Machine-learning estimates for possibly hypothetical materials (not calculations).

formula  space group  method  effective mass (holes) [mₑ]
C₁₁Cl₁₇FN₈O₃  P1̄, No. 2  ML-r2SCAN+rVV10  11.4
Ba₃Ge₆O₁₂P₂  P3̄, No. 147  ML-DFT (r2SCAN)  2.52
CdV2(NH3)2O6  I-4  ML-r2SCAN+U  5.3
potassium gadolinium neptunium oxide K₄GdNp₃O₁₂  C2/m, No. 12  ML-r2SCAN+U  13.0